Approximate values from a learned model for real and hypothetical materials (not calculations)

According to ML-r2SCAN meta-GGA, amorphous Pb24.4P9.2Ti6.4O60.1 (remark: a learned potential made the glass) has a static dielectric constant of 18.6.
At the ML-r²SCAN, averaged at 300 K, over all directions level, cuspidine-type Gd4Ga2O9 shows a mean hole mass of 10.4 mₑ.